Output of a DFT surrogate for possibly hypothetical materials (not first-principles results)

With ML-DFT (r2SCAN), we obtain for Ag3As2O7 (space group P-421m, No. 113) a mean electron effective mass of 3.1 electron masses.